SrBiGaTiO6 (space group Pm), Li_Sr defect | an ML model of the study of a defect (r2SCAN, against HSE06's band edges) (remark: further charges may be stable) | E_form (mid-gap Fermi level, growth conditions favoring the defect) 0.6 eV
Cu2ZnSnS4 (space group I-4), Ga on Sn's site, in the growth that favours it most | ML-r2SCAN with HSE06 band edges (remark: further charges may be stable) | defect formation energy E^f for a mid-gap Fermi level 0.2 eV
RaLuAgS3 (space group I212121), Ra vacancy, in the growth that favours it most | ML-r2SCAN with HSE06 band edges (remark: further charges may be stable) | defect formation energy E^f for a mid-gap Fermi level -0.2 eV
GaAsO4 (gallium orthoarsenate) (space group Cmcm), As_i defect, in the growth limit that most favours this defect | ML-r2SCAN with HSE06 band edges (remark: further charges may be stable) | defect formation energy E^f for a mid-gap Fermi level 2.8 eV
Li2CdSnTe2S2 (space group Fmm2), V_Sn defect, in the growth limit that most favours this defect | ML-r2SCAN with HSE06 band edges (remark: further charges may be stable) | defect formation energy E^f for a mid-gap Fermi level 2.2 eV
BAs (space group F-43m), interstitial H, in the growth that favours it most | ML-r2SCAN with HSE06 band edges (remark: further charges may be stable) | defect formation energy E^f for a mid-gap Fermi level 3.1 eV
Mg3WO6 (space group R-3), O vacancy, in the growth that favours it most | ML-r2SCAN with HSE06 band edges (remark: further charges may be stable) | defect formation energy E^f for a mid-gap Fermi level -0.3 eV
Ag2HgSnTe3S (space group Cm), H_i defect, in the growth limit that most favours this defect | ML-r2SCAN+rVV10 with HSE06 band edges (remark: further charges may be stable) | defect formation energy E^f for a mid-gap Fermi level 1.2 eV
rubidium aluminum titanium oxide (RbAlTiO4) (space group Pna2_1), V_O defect, in the growth limit that most favours this defect | ML-r2SCAN with HSE06 band edges (remark: further charges may be stable) | defect formation energy E^f for a mid-gap Fermi level 0.8 eV
ZnCoS2 (space group Pmc21), Ge on S's site, in the growth that favours it most | ML-r2SCAN+rVV10 with HSE06 band edges (remark: further charges may be stable) | defect formation energy E^f for a mid-gap Fermi level 2.6 eV
Ac3LaS2O12 (space group Fdd2), H_i defect | an ML model of the study of a defect (r2SCAN, against HSE06's band edges) (remark: further charges may be stable) | E_form (mid-gap Fermi level, growth conditions favoring the defect) 1.2 eV
HfO2 (space group Pca21), N on O's site, in the growth that favours it most | ML-r2SCAN with HSE06 band edges (remark: further charges may be stable) | defect formation energy E^f for a mid-gap Fermi level 1.2 eV
Mg3Zn9S8O4 (space group P2/c), Al_Zn defect | an ML model of the study of a defect (r2SCAN, against HSE06's band edges) (remark: further charges may be stable) | E_form (mid-gap Fermi level, growth conditions favoring the defect) 0.5 eV
CdAlSbTe (space group Pmn2_1), Sb_Te defect, in the growth limit that most favours this defect | ML-r2SCAN with HSE06 band edges (remark: further charges may be stable) | defect formation energy E^f for a mid-gap Fermi level 0.1 eV
Mg2TeSe (space group R3m), Bi_Te defect | an ML model of the study of a defect (r2SCAN+rVV10, against HSE06's band edges) (remark: further charges may be stable) | E_form (mid-gap Fermi level, growth conditions favoring the defect) 1.4 eV
Sr2TiO4 (strontium orthotitanate) (space group I4/mmm), Dy_Sr defect, in the growth limit that most favours this defect | ML-r2SCAN with HSE06 band edges (remark: further charges may be stable) | defect formation energy E^f for a mid-gap Fermi level -1.6 eV
Cd5Se4S (space group P3m1), P on Se's site | an ML model of the study of a defect (r2SCAN+rVV10, against HSE06's band edges) (remark: further charges may be stable) | E_form (mid-gap Fermi level, growth conditions favoring the defect) 0.9 eV
Ba4Po3TeO12 (space group P6_322), O_i defect, in the growth limit that most favours this defect | ML-r2SCAN+rVV10 with HSE06 band edges (remark: further charges may be stable) | defect formation energy E^f for a mid-gap Fermi level 1.0 eV
copper manganese bromide (CuMnBr4) (space group I-4), Mn_i defect, in the growth limit that most favours this defect | ML-r2SCAN with HSE06 band edges (remark: further charges may be stable) | defect formation energy E^f for a mid-gap Fermi level 0.7 eV
Ir2S3 (space group Pbcn), interstitial Cu, in the growth that favours it most | ML-r2SCAN with HSE06 band edges (remark: further charges may be stable) | defect formation energy E^f for a mid-gap Fermi level 2.8 eV
Bi2S3 (space group Pnma), interstitial H | an ML model of the study of a defect (r2SCAN+rVV10, against HSE06's band edges) (remark: further charges may be stable) | E_form (mid-gap Fermi level, growth conditions favoring the defect) 0.5 eV
WSeS (space group P-6m2), Nb on W's site, in the growth that favours it most | ML-r2SCAN+rVV10 with HSE06 band edges (remark: further charges may be stable) | defect formation energy E^f for a mid-gap Fermi level -0.4 eV
copper cadmium gallium telluride (CuCd2GaTe4) (space group Pmn2_1), I_Te defect, in the growth limit that most favours this defect | ML-r2SCAN+rVV10 with HSE06 band edges (remark: further charges may be stable) | defect formation energy E^f for a mid-gap Fermi level 0.9 eV
mercury zinc telluride (Hg7ZnTe8) (space group F-43m), H_i defect | an ML model of the study of a defect (r2SCAN+rVV10, against HSE06's band edges) (remark: further charges may be stable) | E_form (mid-gap Fermi level, growth conditions favoring the defect) 1.3 eV